Output of a DFT surrogate for possibly hypothetical materials:

ML-r2SCAN with HSE06's shift gives glassy Ga₃₁Se₄₆Ta₂₃ (remark: a learned potential made the glass; this method failed a lab check) an estimated optical band gap E_g from the Tauc plot of 1.76 eV.
ML-r2SCAN gives crystalline CrZn on amorphous HfSiO4 (remark: a learned potential made the glass; this method failed a lab check) a gate electrode EWF of 4.25 eV.
ML-r2SCAN predicts that crystalline Cr₃Hf/a-HfO₂ (remark: a learned potential made the glass) has a work of adhesion W_ad for rigid separation of 3.85 J/m².
ML-r2SCAN+rVV10 with HSE06 band edges predicts that Fm-3m NaI(100) on P63/mmc CuScO2(10-10) has a hole barrier from NaI into CuScO₂ of -0.44 eV.